Surrogate-model predictions

ML-estimated HSE06 predicts that O occupying one C site as a nearest neighbour of one Cl atom in place of a host Si atom in 3C-SiC has a complex binding energy with E_F at mid-gap of 1.59 eV.
ML-estimated HSE06 gives a single Cl atom replacing O paired with a single Ge atom replacing Al at nearest-neighbour distance in α-Al2O3 (space group R-3c) a binding energy in the neutral charge state of 3.87 eV.
ML-estimated HSE06 predicts that a vacancy of O next to interstitial Be in monoclinic HfO2 (space group P21/c) has a E_B (neutral) of 1.1 eV.
ML-HSE06 gives a complex of an Y_Ga substitution and a nitrogen vacancy in wurtzite GaN a binding energy, neutral complex from neutral partners of 0.85 eV.